Surrogate-model predictions

When an YF3(010) [Pnma]/AcOBr(001) [P4/nmm] junction is calculated with surrogate r2SCAN+rVV10, the ideal work of separation (W_sep) is 0.5 J/m^2.
When a CuI(110) [F-43m]/ZnGa2O4(110) [Fd-3m] junction is calculated with surrogate r2SCAN+rVV10, the ideal work of separation (W_sep) is 0.8 J/m^2.
We ran surrogate r2SCAN+rVV10 on a Pb(100) [Fm-3m]/RuO2(100) [P4_2/mnm] junction and found that its ideal work of separation (W_sep) is 1.1 J/m^2.
We ran surrogate r2SCAN+rVV10 on Pnma BaH2(011) on R-3m RbLuO2(0001) and found that its ideal work of separation (W_sep) is 0.2 J/m^2.
When a TaC(100) [Fm-3m]/Li2S(110) [Fm-3m] junction is calculated with surrogate r2SCAN+rVV10 (remark: this method failed a lab check: work of separation), the ideal work of separation (W_sep) is 0.7 J/m^2.
We ran surrogate r2SCAN+rVV10 on a ScPt3(100) [Pm-3m]/CuTe(001) [Pmmn] junction and found that its ideal work of separation (W_sep) is 1.8 J/m^2.
We ran surrogate r2SCAN+rVV10 on a KLaS2(0001) [R-3m]/Cs2HgO2(101) [I4/mmm] junction and found that its ideal work of separation (W_sep) is 0.8 J/m^2.
When Pm-3n V3Ge(111) on P-3m1 ZrTe2(0001) is calculated with surrogate r2SCAN+rVV10, the ideal work of separation (W_sep) is 2.2 J/m^2.